# Estimates from a network trained on simulations for known or invented materials (not calculations)

Na5Tm4Si4S16F in I-4 by ML-r²SCAN → high-frequency relative permittivity 4.87